Q: What does ML-r2SCAN meta-GGA give for NaZrFeGe in F-43m?
A: The elastic modulus is 110 GPa.

Q: What does ML-r2SCAN meta-GGA give for KBi(SO<sub>4</sub>)Br<sub>2</sub> in P2<sub>1</sub>2<sub>1</sub>2<sub>1</sub>?
A: The elastic modulus is 25.6 GPa.

Q: What does ML-r2SCAN meta-GGA give for Ba2Cu2CoO2Mg2 in I4/mmm?
A: The elastic modulus is 78 GPa.

Q: What does ML-r²SCAN+rVV10 give for HBr<sub>2</sub>O<sub>5</sub>F in P1?
A: The elastic modulus is 22.7 GPa.

Q: What does ML-r2SCAN meta-GGA give for SmSc2Pb in P63/mmc?
A: The elastic modulus is 89 GPa.

Task: estimate the ML-r2SCAN meta-GGA result for RaCrAg<sub>5</sub>Cl<sub>10</sub>F<sub>6</sub> in I4/m.
Answer: elastic modulus 29.4 GPa

Q: What does ML-r2SCAN meta-GGA give for PbGaO<sub>3</sub> in P6<sub>3</sub>/mmc?
A: The elastic modulus is 148 GPa.

Task: estimate the ML-r2SCAN meta-GGA result for PtNi2Si2 in Pmmn.
Answer: elastic modulus 208 GPa